formula; theory; remark; VBM of the first layer relative to the second layer [eV]
junction between SrTiO3 and K0.5Ag0.5NbO3, strained to K0.5Na0.5Ta0.25Nb0.75O3 (001); an ML model of a dielectric-dependent hybrid + spin-orbit coupling; this method failed a lab check; -0.2
junction between β-Al1.25Ga0.75O3 and β-In0.25Ga1.75O3, strained to β-Ga2O3 (−201); an ML model of a dielectric-dependent hybrid + spin-orbit coupling; this method failed a lab check; -0.4
PbZr0.5Ge0.5O3/BiAl0.25Sc0.75O3 on CaZr0.75Ti0.25O3(001); an ML model of a dielectric-dependent hybrid + spin-orbit coupling; this method failed a lab check; -0.1
β-AlGaO3/β-Ga2O3 on β-Al0.5Ga1.5O3(010); an ML model of a dielectric-dependent hybrid + spin-orbit coupling; this method failed a lab check; 0.0
junction between β-Ga2O3 and β-Al1.5In0.5O3, strained to β-Al1.5Ga0.5O3 (010); an ML model of a dielectric-dependent hybrid + spin-orbit coupling; this method failed a lab check; 0.2
junction between PbHf0.25Sn0.75O3 and AgTaO3, strained to Ba0.5Sr0.5TiO3 (001); an ML model of a dielectric-dependent hybrid + spin-orbit coupling; this method failed a lab check; 0.0
β-Al0.5In0.25Ga1.25O3/β-Al0.5In0.5GaO3 on β-In0.25Ga1.75O3(010); an ML model of a dielectric-dependent hybrid + spin-orbit coupling; this method failed a lab check; -0.1
junction between Ca0.5Pb0.5TiO3 and CaZr0.5Ti0.5O3, strained to SrSnO3 (001); an ML model of a dielectric-dependent hybrid + spin-orbit coupling; this method failed a lab check; 1.4
junction between β-Al1.5In0.25Ga0.25O3 and β-Al1.25Ga0.75O3, strained to β-Al1.5Ga0.5O3 (−201); an ML model of a dielectric-dependent hybrid + spin-orbit coupling; this method failed a lab check; 0.2
β-AlIn0.25Ga0.75O3/β-AlIn0.5Ga0.5O3 on β-Ga2O3(010); an ML model of a dielectric-dependent hybrid + spin-orbit coupling; this method failed a lab check; 0.0
β-Al1.5In0.5O3/β-AlIn0.25Ga0.75O3 on β-Al0.5Ga1.5O3(010); an ML model of a dielectric-dependent hybrid + spin-orbit coupling; this method failed a lab check; -0.1
junction between β-AlGaO3 and β-Al0.5In0.5GaO3, strained to β-Al0.75Ga1.25O3 (001); an ML model of a dielectric-dependent hybrid + spin-orbit coupling; this method failed a lab check; -0.4
junction between La0.5Y0.5ScO3 and K0.5Na0.5Ta0.75Nb0.25O3, strained to Ba0.5Sr0.5Zr0.25Ti0.75O3 (001); an ML model of a dielectric-dependent hybrid + spin-orbit coupling; this method failed a lab check; -0.1
junction between KTa0.75Nb0.25O3 and PbZr0.5Ti0.5O3, strained to KNbO3 (001); an ML model of a dielectric-dependent hybrid + spin-orbit coupling; this method failed a lab check; -1.0
β-Al1.25In0.25Ga0.5O3/β-AlYO3 on β-Al1.5In0.5O3(−201); an ML model of a dielectric-dependent hybrid + spin-orbit coupling; this method failed a lab check; 0.1
KTa0.5Sb0.5O3/KTaO3 on KTaO3(001); an ML model of a dielectric-dependent hybrid + spin-orbit coupling; this method failed a lab check; -0.3
junction between CaTiO3 and KTa0.5Sb0.5O3, strained to SrSnO3 (001); an ML model of a dielectric-dependent hybrid + spin-orbit coupling; this method failed a lab check; 0.6
junction between SrSnO3 and CaSnO3, strained to BaSn0.25Ti0.75O3 (001); an ML model of a dielectric-dependent hybrid + spin-orbit coupling; this method failed a lab check; 0.0
junction between SrSnO3 and Sr0.5Ca0.5Hf0.5Sn0.5O3, strained to GdScO3 (001); an ML model of a dielectric-dependent hybrid + spin-orbit coupling; this method failed a lab check; 0.0
junction between K0.5Na0.5TaO3 and AgNbO3, strained to SrTiO3 (001); an ML model of a dielectric-dependent hybrid + spin-orbit coupling; this method failed a lab check; -1.1
junction between La0.5Y0.5Al0.5Ga0.5O3 and KTaO3, strained to SrTiO3 (001); an ML model of a dielectric-dependent hybrid + spin-orbit coupling; this method failed a lab check; 0.0
junction between SrZrO3 and SrHf0.5Ti0.5O3, strained to LaGaO3 (001); an ML model of a dielectric-dependent hybrid + spin-orbit coupling; this method failed a lab check; -0.2
junction between BaSn0.75Ti0.25O3 and Ba0.5Sr0.5ZrO3, strained to Ba0.5Sr0.5ZrO3 (001); an ML model of a dielectric-dependent hybrid + spin-orbit coupling; this method failed a lab check; 0.2
junction between β-AlIn0.5Ga0.5O3 and β-Al0.75Ga1.25O3, strained to β-Ga2O3 (−201); an ML model of a dielectric-dependent hybrid + spin-orbit coupling; this method failed a lab check; 0.3